Estimates, from a fitted model

ML-estimated lattice constant a [Å]
P6/mmm LuAl3Pt2 = 6.6
cubic Nb3.25Al0.75 (#223) = 5.05
P-3m1 LaIrI = 4.47
tetragonal MnSbF (#129) = 4.54
hexagonal Rb2Cr6Se6 (#176) = 8.8
cubic SmAlCu2 (#225) = 6.6
hexagonal EuScSi4N2.1O4.9 (#186) = 5.87
cubic CeMn4Cu3Rh1.2O10.8 (#204) = 7.7
tetragonal Mg2Co5SiB2 (#127) = 9.2
P4/mbm Tm2MgGe2 = 7.2
tetragonal Al2CCeNb2 (#123) = 5.11
I4/mmm Sr3Dy2O5Cl2 = 4.17
cubic GdBAg2 (#225) = 6.6
I4/mmm Hf3Se2 = 3.44
cubic Rb3AsSe3 (#198) = 11.2
P4/mmm MnPd0.94Rh0.06 = 3.04
Pa-3 CoS1.92Cs0.08 = 6.5
tetragonal Zr0.99C0.01O2 (#137) = 3.94
I-42d Ag0.635Ga0.61Sb0.038Ge0.342S2 = 6.30
rhombohedral LiMn6Sb4 (#166) = 5.30
hexagonal CrCl3O9 (#173) = 8.6
tetragonal LaMn2B2 (#139) = 3.69
cubic ScPd3S4 (#223) = 6.5
tetragonal V2Pd2Pb (#127) = 6.7
P4/mnc K5TlI4Cl2O12 = 8.3
tetragonal Sr0.9955Pr0.003Ti0.92Zr0.08O3 (#140) = 4.71
hexagonal CaIn2Sb2 (#194) = 4.44
rhombohedral K0.95Cs0.05NbF6 (#148) = 7.5
cubic AgCeF4 (#225) = 5.56
cubic KZnInF6 (#227) = 9.6
hexagonal Ti0.69Rh0.31 (#194) = 4.04
cubic MnSe1.92S0.08 (#205) = 6.6